Zn(C4H4N2)(SCN) (No. 4), N monovacancy by ML-r²SCAN+rVV10 with HSE06 band edges (remark: further charges may be stable) → acceptor level (0/1-) above E_v 3.41 eV
(0001) intermetallic La2Mn surface (No. 189) by ML-r²SCAN → surface energy 0.83 J/m^2
amorphous hafnium barium oxide (Hf0.88Ba0.12O1.88) by ML-r²SCAN+rVV10 (remark: a learned potential made the glass) → ΔE_f -3.70 eV atom⁻¹
sodium cobalt selenide Na2CoSe2 (No. 36) by ML-r²SCAN → optical dielectric constant calculated with r2SCAN 5.39
Fm-3m MgO(100) on C2/m NiPS3(001) by ML-r²SCAN+rVV10 (remark: this method failed a lab check) → W_sep 0.37 J/m^2
Ba6SrZrB6O18 (No. 148), Mg at the Ba position, at the allowed chemical potentials that minimize its formation energy by ML-r²SCAN with HSE06 band edges (remark: further charges may be stable) → defect formation energy with E_F halfway between the VBM and CBM 1.29 eV
(1 0 0) GeSe2O6 surface (No. 205) by ML-r²SCAN → ionization energy 7.58 eV
ZnF2(110) covered by CoAl(110) by ML-r²SCAN+rVV10 (remark: this method failed a lab check) → W_sep 0.80 J/m^2
Mg7Th2O11 (P4/nmm) by ML-r²SCAN+U → electron effective mass 0.57 m₀
LaLuO3/SrZr0.25Sn0.75O3 on LaScO3(001) by an ML model of a dielectric-dependent hybrid + spin-orbit coupling (remark: this method failed a lab check) → barrier height for electrons going from LaLuO3 to SrZr0.25Sn0.75O3 -2.31 eV
Ag2F(10-10) deposited on AlPO4(0001) by ML-r²SCAN+rVV10 with HSE06 band edges (remark: this method failed a lab check) → electron injection barrier 4.16 eV
YbVAs2O8 (No. 12), neutral O monovacancy, O-rich limit by ML-r²SCAN → defect formation enthalpy ΔH_f 1.95 eV